LaPd4Pt2 (Pnma) by ML-r2SCAN meta-GGA → predicted E_gap 0.0 eV
CuZn3 (Pmmn) by ML-r2SCAN meta-GGA → predicted E_gap 0.0 eV